Compound	Space group	System	Method	Remark	Result
Ba2GeRuF10	R3	-	ML-hybrid DFT (HSE06)	-	predicted Eg 3.21 eV
C17H14S	P-1	-	ML-hybrid DFT (HSE06)	-	electronic contribution to the dielectric constant 3.23
ordered Al0.0625Ga1.9375O3	P1	(01-2) slab	ML-DFT (r2SCAN)	-	surface energy σ 1.42 J m-2
CuIn2Si2N5	Pnma	neutral vacant nitrogen site, nitrogen chemical potential at its upper limit	ML-DFT (r2SCAN)	-	ΔEf 2.39 eV
Na2SnSCl2	Imm2	-	ML-r²SCAN+rVV10	-	formation enthalpy -1.49 eV per atom
amorphous Zr73Sc27 oxynitride with 10% N	-	-	ML-r²SCAN with HSE06's shift	a learned potential made the glass; this method failed a lab check	predicted Tauc optical gap 4.00 eV
Y4Al5Zn7CoPt3	R-3m	neutral Y vacancy, Y-rich	ML-DFT (r2SCAN)	-	ΔEf 3.22 eV
AuIn2(111)–1L molybdenum diselenide interface	-	-	ML-r²SCAN+rVV10	-	work of separation without relaxation 0.44 J m-2